Machine-learning estimates, not calculations

According to ML-predicted HSE06, As migration by the vacancy mechanism in SnO2 in P42/mnm (rutile, on O's site, paired with a vacancy of O, charge -1) has a rate-limiting migration barrier of 3.18 eV. At the estimated r2SCAN level, Be hopping via vacancies in Mo in Im-3m (bcc, on Mo's site, paired with a vacancy of Mo) shows a migration barrier of 1.38 eV. At the ML-r2SCAN level, Cr_i in the 0 charge state in BN in P63/mmc (hexagonal) shows a hopping barrier for long-range diffusion of 0.24 eV. According to surrogate r2SCAN, the +2 state of interstitially diffusing Cu in Sc2O3 (bixbyite) has an energy barrier for diffusion (excluding formation) of 1.3 eV. According to surrogate HSE06, vacancy-assisted P on O sites (with V_O) in charge state -1 in HfSiO4 (zircon-type) has a diffusion barrier of 4.2 eV. At the ML-HSE06 level, substitutional I on the O sublattice diffusing with a O vacancy in charge state -1 in monoclinic ZrO2 shows an energy barrier for diffusion (excluding formation) of 3.21 eV. At the ML-predicted r2SCAN level, interstitial Fe atoms carrying total charge +1 in GeO2 in P42/mnm (rutile) shows a rate-limiting migration barrier of 0.39 eV. At the estimated HSE06 level, the Sc_Zn–V_Zn complex, q = -1 in ZnTe (zinc-blende) shows a hopping barrier for long-range diffusion of 1.39 eV. At the estimated HSE06 level, Te_i carrying total charge 0 in hexagonal La2O3 shows a kinetic barrier to long-range diffusion of 0.7 eV. According to ML-predicted DFT (r2SCAN), vanadium migration by the vacancy mechanism in Rh in Fm-3m (fcc, on Rh's site, paired with a vacancy of Rh) has a migration barrier of 1.64 eV. At the ML-HSE06 level, Lu_int(+3) in LaAlO3 in R-3c (rhombohedral) shows a rate-limiting migration barrier of 2.26 eV. According to estimated r2SCAN, the +1 state of interstitially diffusing Cl in MgO in Fm-3m (rock-salt) has a migration barrier of 1.16 eV. At the ML-estimated r2SCAN level, Ca(Ir) diffusing via V(Ir) in fcc Ir shows a migration barrier of 2.58 eV. At the surrogate HSE06 level, Bi migration by the interstitial mechanism in GaP in F-43m (zinc-blende, charge +3) shows a kinetic barrier to long-range diffusion of 1.6 eV. At the ML-r2SCAN level, the Y interstitial in charge state +3 in AlN (wurtzite) shows a migration barrier of 1.64 eV. At the ML-predicted r2SCAN level, Sb on Nb moving with a neighbouring V_Nb in Nb (bcc) shows a migration energy of 1.07 eV.